Surrogate-model predictions

Task: estimate the surrogate r2SCAN+rVV10 result for the CsPbCl₃(100)/Bi₂GeO₅(100) interface.
Answer: work of separation W_sep 0.59 J m-2

Q: What does surrogate r2SCAN+rVV10 give for the Sr(001)/SiO₂(0001) (quartz type) interface (remark: this method failed a lab check: a work of adhesion's change between two substrates)?
A: The work of separation W_sep is 0.32 J m-2.